Machine-learning estimates, not calculations

At the surrogate r2SCAN+rVV10 level, LaSF(001) [P4/nmm]/TiO₂(110) [P4₂/mnm] shows a W_sep of 0.5 J/m^2.

At the surrogate r2SCAN+rVV10 level, Cr₂AlC(0001) [P6₃/mmc]/TaRu(101) [P4/mmm] shows a W_sep of 5.3 J/m^2.

At the surrogate r2SCAN+rVV10 level, Pm-3m ZrRh3(111) on P-4m2 AlGaAs2(100) [zincblende (110)] (remark: this method failed a lab check: work of separation) shows a W_sep of 2.8 J/m^2.

At the surrogate r2SCAN+rVV10 level, Pm-3m TmIn3(110) on P63/mmc Ti2GaN(0001) shows a W_sep of 3.1 J/m^2.

At the surrogate r2SCAN+rVV10 level, Ni₂Si(001) [Pnma]/Ti₃Al(0001) [P6₃/mmc] shows a W_sep of 4.4 J/m^2.

At the surrogate r2SCAN+rVV10 level, Ga₃PO₇(112̄0) [R3m]/SrBi₂O₄(100) [C2/m] shows a W_sep of 1 J/m^2.

At the surrogate r2SCAN+rVV10 level, MnPd(001) [P4/mmm]/IrSi(011) [Pnma] shows a W_sep of 3.5 J/m^2.

At the surrogate r2SCAN+rVV10 level, ScB₂(0001) [P6/mmm]/YH₂(111) [Fm3̄m] shows a W_sep of 3.4 J/m^2.

According to surrogate r2SCAN+rVV10, Hf(0001) in contact with GeO₂(101) (rutile structure) (remark: this method failed a lab check: a work of adhesion's change between two substrates) has a W_sep of 6.5 J/m^2.

At the surrogate r2SCAN+rVV10 level, Pnma TiSi(210) on Fm-3m ZrN(100) shows a W_sep of 1.7 J/m^2.

At the surrogate r2SCAN+rVV10 level, Mo₅Si₃(100) [I4/mcm]/LaPb₃(100) [Pm3̄m] shows a W_sep of 2.5 J/m^2.

At the surrogate r2SCAN+rVV10 level, PdHg(110) [P4/mmm]/MoGe₂(101) [Pnma] shows a W_sep of 2.3 J/m^2.

According to surrogate r2SCAN+rVV10, Fm-3m Ca(111) on P213 PtAl(110) has a W_sep of 2.8 J/m^2.

At the surrogate r2SCAN+rVV10 level, Fd-3m Fe3O4(100) on P4/nmm LaSF(001) (remark: this method failed a lab check: work of separation) shows a W_sep of 1.1 J/m^2.

At the surrogate r2SCAN+rVV10 level, Cu₃Al(021) [Pmmn]/Re(101̄1) [P6₃/mmc] shows a W_sep of 4.3 J/m^2.

At the surrogate r2SCAN+rVV10 level, TaRu(110) [P4/mmm]/AlPO₄(0001) [P3₁21] (remark: this method failed a lab check: work of separation) shows a W_sep of 2 J/m^2.